Machine-learning estimates, not calculations

Os(0001) on top of B-ended rhenium diboride-type ReB<sub>2</sub>(0001) by ML-estimated r2SCAN+rVV10 (remark: this method has passed no lab check, and failed one on pairs that react) -> ideal work of separation 4.64 J/m2
tetragonal Ba<sub>2</sub>CaWO<sub>6</sub>(001) on rhombohedral CuRhO<sub>2</sub>(10-11) by ML-estimated r2SCAN+rVV10 -> ideal work of separation 1.15 J/m2
L10 MnPt(001) on rhombohedral ZrCl<sub>2</sub>(0001) by ML-estimated r2SCAN+rVV10 (remark: this method failed a lab check: work of separation) -> ideal work of separation 0.42 J/m2
rutile IrO<sub>2</sub>(101) on tetragonal CuInSe<sub>2</sub>(110) by ML-estimated r2SCAN+rVV10 (remark: this method failed a lab check: work of separation) -> ideal work of separation 1.08 J/m2
Pm-3m LuMg(100) on Fm-3m AgBr(100) by ML-estimated r2SCAN+rVV10 (remark: this method failed a lab check: work of separation) -> ideal work of separation 2.4 J/m2
P-4m2 AlInP2(100) [zincblende (110)] on Pnnm InS(100) by ML-estimated r2SCAN+rVV10 -> ideal work of separation 1.05 J/m2
monoclinic CoGe(100) on rhombohedral B<sub>6</sub>As(10-11) by ML-estimated r2SCAN+rVV10 (remark: this method failed a lab check: work of separation) -> ideal work of separation 2.54 J/m2
fcc Co(100) on orthorhombic Pd<sub>7</sub>Se<sub>4</sub>(100) by ML-estimated r2SCAN+rVV10 -> ideal work of separation 2.73 J/m2
hexagonal YB<sub>2</sub>(11-20) on cubic AgBr(100) by ML-estimated r2SCAN+rVV10 (remark: this method failed a lab check: work of separation) -> ideal work of separation 1.77 J/m2
hexagonal Hf(0001) on double perovskite Ca<sub>3</sub>WO<sub>6</sub>(010) by ML-estimated r2SCAN+rVV10 (remark: this method failed a lab check: work of separation) -> ideal work of separation 2.96 J/m2
I4/m Hf5Te4(110) on R-3m Sr2NI(10-14) by ML-estimated r2SCAN+rVV10 (remark: this method failed a lab check: work of separation) -> ideal work of separation 0.6 J/m2
I4/mmm Sr3Ti2O7(001) on P4/nmm LaCuOSe(102) by ML-estimated r2SCAN+rVV10 -> ideal work of separation 1.02 J/m2